P63/mmc Li3P(0001)/Fm-3m MgO(100) / ML-r2SCAN+rVV10 (remark: this method failed a lab check) / work of separation 0.6 J/m²
Fm-3m SnTe(110)/R-3m RbLuO2(0001) / ML-r2SCAN+rVV10 (remark: this method failed a lab check) / work of separation 0.4 J/m²
P63/mmc Ti(10-10)/R-3m GeSb2Te4(0001), fit 2 / ML-r2SCAN+rVV10 (remark: this method failed a lab check) / work of separation 2.5 J/m²
I4/mmm SrO2(001)/Pmn21 Ag3PSe4(010) / ML-r2SCAN+rVV10 (remark: this method failed a lab check) / work of separation 0.3 J/m²
Pnma Ca2Si(001)/P-3m1 CaMg2As2(0001) / ML-r2SCAN+rVV10 (remark: this method failed a lab check) / work of separation 1.1 J/m²
I4/mmm La2BiO2(101)/Pbca ZnAs(100) / ML-r2SCAN+rVV10 (remark: this method failed a lab check) / work of separation 0.9 J/m²
P63/mmc BaAgP(0001)/P4/nmm SnO(001) / ML-r2SCAN+rVV10 (remark: this method failed a lab check) / work of separation 0.4 J/m²
P63/mmc Ru2B3(10-12)/Fm-3m CaS(100) / ML-r2SCAN+rVV10 (remark: this method failed a lab check) / work of separation 1.3 J/m²
F-43m GaP(110)/R-3m RbHoS2(0001) / ML-r2SCAN+rVV10 (remark: this method failed a lab check) / work of separation 0.2 J/m²
R-3 CaSnO3(0001) on C2/c LuNbO4(110) / ML-r2SCAN+rVV10 (remark: this method failed a lab check) / work of separation 1.8 J/m²
Fm-3m Li2S(111)/Pnma SrY2O4(001) / ML-r2SCAN+rVV10 (remark: this method failed a lab check) / work of separation 0.8 J/m²
Pm-3m CsCl(100)/Aem2 Bi2TeO5(100) / ML-r2SCAN+rVV10 (remark: this method failed a lab check) / work of separation 0.3 J/m²
P21/m MoTe2(001) on P63/mmc Nb2GaC(0001) / ML-r2SCAN+rVV10 (remark: this method failed a lab check) / work of separation 2.0 J/m²
Fddd Sc2S3(001) on Fm-3m ZrO2(110) / ML-r2SCAN+rVV10 (remark: this method failed a lab check) / work of separation 1.4 J/m²
Pnma YScO3(100) on Pa-3 PtP2(100) / ML-r2SCAN+rVV10 (remark: this method failed a lab check) / work of separation 1.5 J/m²
R-3m KHoS2(0001)/Pm-3m RbAu(110) / ML-r2SCAN+rVV10 (remark: this method failed a lab check) / work of separation 0.5 J/m²
I-42d CuInS2(101) on 6H SiC(10-10) / ML-r2SCAN+rVV10 (remark: this method failed a lab check) / work of separation 2.2 J/m²
P63/mmc Ti(0001)/P21/c La2Si2O7(011) / ML-r2SCAN+rVV10 (remark: this method failed a lab check) / work of separation 1.4 J/m²
R-3m LaCuO2(01-12)/P63mc ZnO(10-10) / ML-r2SCAN+rVV10 (remark: this method failed a lab check) / work of separation 1.2 J/m²
P42/mnm RuO2(100)/P-3m1 Ag2F(01-11) / ML-r2SCAN+rVV10 (remark: this method failed a lab check) / work of separation 1.1 J/m²
I4/mmm TiAl3(112)/P21/m Ir4Si5(001) / ML-r2SCAN+rVV10 (remark: this method failed a lab check) / work of separation 3.2 J/m²
I4/mcm Mo5Si3(100)/Fm-3m ZnF2(111), fit 3 / ML-r2SCAN+rVV10 (remark: this method failed a lab check) / work of separation 1.2 J/m²
R-3 BaSnF6(10-10)/Pm-3m SrMnO3(100) / ML-r2SCAN+rVV10 (remark: this method failed a lab check) / work of separation 1.2 J/m²
Pn-3m SiC2N4(111)/Pnma Ru2Si(010) / ML-r2SCAN+rVV10 (remark: this method failed a lab check) / work of separation 1.4 J/m²